Estimates only: a machine-learned model predicted what each named method would give, and no value below is a calculation or measurement. Some random noise has been added.

With the ML-estimated HSE06 functional, the neutral-interstitial binding energy for an interstitial C atom trapped by a single SV defect in Ge (Fd-3m) works out to about 3.52 eV.
The dopant segregation energy (positive if the dopant prefers the semiconductor interior to every interface site) for one Si atom in place of a host Ge atom at the Ge(001) face beneath a layer of LaSi2 (remark: an idealized interface), according to ML-estimated r2SCAN, is -0.2 eV.
ML-estimated r2SCAN puts the interface segregation energy for one Ti atom in an interstitial position sitting between the CaSi film and the SiGe(001) surface (remark: an idealized interface) at -0.8 eV.
Checked the ML-estimated r2SCAN solute segregation energy (energy with the dopant at its preferred interface site less that with it in the semiconductor) for an extra Zn atom between lattice sites at the interface of SiGe(001) with an overlayer of Ir2Si (remark: an idealized interface) and got about -2.2 eV.
For reference, the ML-estimated r2SCAN+rVV10 work of adhesion (energy per area to part the interface into relaxed surfaces, leaving the impurity where the energy is lower) for the Sb(0001)/Nb-ended aluminium diboride-type NbB2(0001) interface with 2.8e14 atoms/cm² of Cl (remark: this method has passed no lab check, and failed one on pairs that react) is about 1.50 J/m2.
The ML-estimated r2SCAN prediction for the interfacial work of separation of δ-MoN-type MoN(0001) covered first with 7.0e14 H atoms per square centimetre and then with Os(0001) (remark: not checked against measurements) is about 1.99 J/m2.
ML-estimated r2SCAN | an interface holding a sheet density of 9.2e14 Cl atoms per cm² between Au(001) and Fe2P-type Pd2Si(0001) (remark: not checked against measurements) | work of separation | 0.33 J/m²
For an interstitial Nb atom and the Co interstitial on neighbouring sites in Ge (Fd-3m) (remark: all defects neutral), the defect-defect binding energy at the ML-estimated HSE06 level of theory is 1.7 eV.
Note that the ML-estimated HSE06 defect-pair binding energy (all species neutral, positive for attraction) for the Ca-on-In substitution immediately neighbouring the W interstitial in zinc-blende InP is 2.0 eV.
Turning to the Ni(001)-on-RuO2(110) (rutile structure) interface carrying 12.8 atoms of Al per square nanometre (remark: this method has passed no lab check, and failed one on pairs that react), the ML-estimated r2SCAN+rVV10 relaxed adhesion energy (work per area to split the interface, minimized over which surface keeps the impurity) amounts to 4.1 J/m2.
